Rough figures, taken from calculations and perturbed at random

approximate HSE06 hybrid DFT gives the Sc_Hf–Lu_Hf center in monoclinic HfO2 (remark: the host may rearrange around Lu_Hf–Sc_Hf(+2); the host may rearrange around Lu_Hf–Sc_Hf(+1)) a trap level E_t − E_v (2+/+) of -0.34 eV.